Estimates, from a fitted model

Columns: ML-estimated volume per atom [Å³]; ML-estimated bulk modulus B [GPa]; ML-estimated enthalpy of formation from the elements [eV/atom]; ML-estimated highest phonon frequency [cm⁻¹]
Na7Cu5S6: 18.8, 44.8, -0.9, 308
Cu2H11Mg5SeI2As (P21/c): 16.0, 25.4, -0.41, 1832
O2Pb2Tl: 22, 26.4, -0.9, 416
Tl2Cu3S6O18: 13.8, 32.6, -1.3, 1187
CsSbBrF3 (I-42m): 25, 13.8, -2.3, 477
Rb2VHO4: 16.9, 28.8, -2.1, 1801
TbBi2O4F: 15.2, 90, -2.4, 591
Ga5C3As: 14.3, 116, 0.08, 718
Gd2CdS4: 25, 72, -1.9, 318
Tm5Si2Fe0.05Sb1.95: 24, 76, -1.0, 294
CsLuHgSe3: 30, 27.9, -1.4, 219
Pr9Sb16Cl3: 28, 67, -1.2, 211
Ca16H12Cl2GdO8: 15.5, 61, -1.9, 1056
Rb3Er3P4O16: 14.9, 63, -3.1, 1130
CsAlI3: 44, 10.5, -1.2, 324
V2Se2O7F2: 12.9, 40.7, -1.8, 930